Machine-learning estimates, not calculations

Task: estimate the surrogate HSE06 result for the complex formed by vanadium replacing C and Cl replacing C in 4H-silicon carbide.
Answer: binding energy (positive if they attract) (Cl_C(-1) + vanadium_C(-1) → Cl_C–vanadium_C(-2)) 0.52 eV

Q: What does ML-r2SCAN give for vacancy-mediated O diffusion on the Ta sublattice in bcc tantalum in Im-3m?
A: The migration barrier is 1.24 eV.

Q: What does ML-estimated HSE06 give for a nearest-neighbor Cᵢ–As_Hf pair in monoclinic hafnium oxide?
A: The binding energy (positive if they attract) (As_Hf(+1) + C_i(+4) → As_Hf–C_i(+5)) is -0.21 eV.

Task: estimate the ML-estimated HSE06 result for Ta diffusing interstitially in cadmium telluride (q = +1).
Answer: migration barrier 1.06 eV